Predictions of a model fitted to DFT (not first-principles results).

We ran ML-r2SCAN on Al5RuMg [No. 123] and found that its min. plasma freq. is 4.55 eV.
When CuNi2Ba [No. 160] is calculated with ML-r2SCAN, the min. plasma freq. is 2.29 eV.
We ran ML-r2SCAN on TaW4Hf2 [Cmmm] and found that its min. plasma freq. is 4.25 eV.
When Y5BS2 [No. 55] is calculated with ML-r2SCAN+rVV10, the min. plasma freq. is 1.42 eV.
We ran ML-r2SCAN+rVV10 on Ba8Sr8Pd3Ru3Pt2 [P-6] and found that its min. plasma freq. is 1.15 eV.
We ran ML-r2SCAN+rVV10 on TlPt5Ba12 [No. 12] and found that its min. plasma freq. is 1.65 eV.
When Ta2IrSn2 [C2/m] is calculated with ML-r2SCAN, the min. plasma freq. is 2.26 eV.
We ran ML-r2SCAN on Pd2IrZnGe [No. 123] and found that its min. plasma freq. is 4.30 eV.
When Ni2ScSi2 [No. 146] is calculated with ML-r2SCAN, the min. plasma freq. is 3.34 eV.
We ran ML-r2SCAN on GaHf2N [No. 160] and found that its min. plasma freq. is 3.77 eV.
We ran ML-r2SCAN on AlLa2MoC [No. 123] and found that its min. plasma freq. is 3.33 eV.
When Rh4YB [No. 191] is calculated with ML-r2SCAN, the min. plasma freq. is 3.46 eV.